These calculated values have been blurred a little, so none is exact.

The approximate HSE number for the (0/+) charge transition level above the VBM of the Ba<sub>Hf</sub>-W<sub>Hf</sub> associate in monoclinic hafnium dioxide is 0.8 eV.
For the Nb<sub>Hf</sub>-Sn<sub>Hf</sub> associate in m-hafnium dioxide, the metastable (-/0) charge transition level above the VBM at the approximate r²SCAN level of theory is about 3.70 eV.
Evaluating the (6-/4-) charge transition level above the VBM for the B<sub>Be</sub>-Li<sub>Be</sub> associate in bromellite (beryllia) (remark: some electrons of B_Be–Li_Be(-4) may be the host's own; B_Be–Li_Be(-4) may not be converged; B_Be–Li_Be(-6) can rearrange into a lower defect; some electrons of B_Be–Li_Be(-6) may be the host's own; B_Be–Li_Be(-6) may not be converged) with approximate PBE0 gives 9.9 eV.
Going by approximate HSE, the band offset shift (Al<sub>0.25</sub>Ga<sub>0.75</sub>As − GaAs) for interfacial In occupying Al or Ga lattice sites in the Al<sub>0.25</sub>Ga<sub>0.75</sub>As/GaAs(001) heterostructure (1.56×10¹⁴ cm⁻²) should be about 0.0 eV.
The (0/+) charge transition level below the CBM for N on O's site next to interstitial H in α-Al2O3 (R-3c), according to approximate HSE, is about 7.00 eV.
Within approximate r²SCAN, the grain boundary segregation free energy for Te-doped Au at 700 K comes to about -0.37 eV.
The predicted E<sub>bind</sub> for (Al<sub>Hf</sub>-N<sub>O</sub>)′′ from Al<sub>Hf</sub>′ + N<sub>O</sub>′ (isolated defects minus complex) for Al on Hf's site next to N on O's site in HfO2 (Pca21), using approximate HSE, is -0.34 eV.
Question: For As replacing Ge or Si at the interface between Si<sub>0.5</sub>Ge<sub>0.5</sub> and the Si(001) substrate (1.69×10¹⁴ cm⁻²) (remark: the alloy is an ordered stand-in), what is the energy change on moving the impurity from bulk silicon to the interface in approximate HSE? Answer: 0.0 eV.
The short answer is that the approximate r2SCAN+rVV10 with HSE06 band edges n-type barrier height for P213 RhSi(100) on I23 Bi12SiO20(100) (remark: this method failed a lab check: a barrier's change between two metals on one substrate) is about 0.37 eV.
Estimated E<sub>bind</sub> for p-type limit, E<sub>F</sub> = E<sub>v</sub> (isolated defects minus complex) for C on Al's site next to Ge on Al's site in α-Al2O3 (R-3c) (approximate HSE): -0.6 eV.
We report the approximate r2SCAN+rVV10 with HSE06 band edges conduction band discontinuity ΔE<sub>c</sub> (positive if higher in Sb<sub>2</sub>Te<sub>2</sub>Se) for monolayer Sb<sub>2</sub>Te<sub>2</sub>Se stacked on monolayer HfS<sub>3</sub> as about 0.11 eV.
In this work, the p-type barrier height for a Hf<sub>2</sub>Cu/H-terminated diamond (110) Schottky contact (remark: this method failed its lab check) at the approximate r2SCAN with HSE06 band edges level is 0.2 eV.
Note that the approximate HSE E(solute at interface) − E(solute in bulk In<sub>0.25</sub>Ga<sub>0.75</sub>As) for the copper interstitial at the interface between In<sub>0.25</sub>Ga<sub>0.75</sub>As and the GaAs(001) substrate (1.56×10¹⁴ cm⁻²) is about 0.1 eV.
